# Predictions of a model fitted to DFT for known or invented materials (not simulated directly)

| Crystal | Theory | Interface energy E_int [J/m2] |
|---|---|---|
| Re3B/SiGe(110) contact | ML-DFT-r2SCAN | 1.45 |
| GdB2 on GaSb(110) | ML-DFT-r2SCAN | 0.39 |
| Ti3Sb/Cd2SeTe(001) contact | ML-DFT-r2SCAN | -0.11 |
| Zr2Cu/GaN(0001) contact | ML-DFT-r2SCAN | -1.00 |
| TaAl3/SiGe(110) contact | ML-DFT-r2SCAN | 1.25 |
| ScPd/AlN(000-1) contact | ML-DFT-r2SCAN | 1.53 |
| V5Si3/α-Ga2O3(0001) contact | ML-DFT-r2SCAN | -0.16 |
| MnAlGe/CdTe(110) contact | ML-DFT-r2SCAN | 1.35 |